Learned estimates of DFT results for possibly hypothetical materials

We ran ML-r2SCAN meta-GGA on MgCu₂K₂S₄ in Fddd (T = 300 K) and found that its frequency below which phonons contribute 90% of κL is 128 1/cm.

When RbYF4 in I41/a (at 300 K) is calculated with ML-r2SCAN meta-GGA, the frequency below which phonons contribute 90% of κL is 174 1/cm.

We ran ML-r²SCAN+U on CeSCl in P4/nmm (at 300 K) and found that its frequency below which phonons contribute 90% of κL is 212 1/cm.

We ran ML-r2SCAN meta-GGA on ordered In₀.₅Al₀.₅F₂ in Immm (T = 300 K) and found that its frequency below which phonons contribute 90% of κL is 408 1/cm.

We ran ML-r2SCAN meta-GGA on Al₁₂Bi₂Sr₆O₂₇ in R3 (T = 300 K) and found that its frequency below which phonons contribute 90% of κL is 318 1/cm.

When Ga2AlSbO6 in C2/c (at 300 K) is calculated with ML-r²SCAN+U, the frequency below which phonons contribute 90% of κL is 181 1/cm.

We ran ML-r²SCAN+rVV10 on LuSeI in Pmmn (T = 300 K) and found that its frequency below which phonons contribute 90% of κL is 111 1/cm.

When BiSF in P6₃/mmc (T = 300 K) is calculated with ML-r2SCAN meta-GGA, the frequency below which phonons contribute 90% of κL is 177 1/cm.

We ran ML-r2SCAN meta-GGA on Ag₃Ce₆K₈Po₃O₃₀ in P1̄ (T = 300 K) and found that its frequency below which phonons contribute 90% of κL is 179 1/cm.

When K₂SiP₂ in Ibam (T = 300 K) is calculated with ML-r²SCAN+rVV10, the frequency below which phonons contribute 90% of κL is 250 1/cm.

When SnMn₃Te₃ in P6₃/m (T = 300 K) is calculated with ML-r²SCAN+rVV10, the frequency below which phonons contribute 90% of κL is 83 1/cm.

When Ni₄B₆O₁₂S in I4̄3m (T = 300 K) is calculated with ML-r2SCAN meta-GGA, the frequency below which phonons contribute 90% of κL is 442 1/cm.